{"compound": "MgSe1−xTex (x = 0.0625)/Zn0.6875Cd0.3125S0.125Se0.625Te0.25 heterojunction, pseudomorphic on InP(110)", "method": "ML-HSE06 with spin–orbit coupling", "remark": "this method failed a lab check", "hole barrier from the first layer into the second [eV]": -0.89}
{"compound": "Cu2SnBr8", "space_group": "C2/c", "method": "ML-HSE06", "electronic permittivity": 4.06}
{"compound": "glassy GaGeTeSe (atomic ratio Ga:Ge:Te:Se = 11:21:58:10)", "method": "ML-r²SCAN+D3", "remark": "a learned potential made the glass", "formation energy [eV/atom]": -0.07}
{"compound": "Sr2ZnSnS5", "space_group": "P21/c", "system": "V_Zn, in the growth regime where the defect forms most readily", "method": "ML-r²SCAN+rVV10 with HSE06 band edges", "remark": "further charges may be stable", "formation energy with Fermi level in mid gap [eV]": 1.14}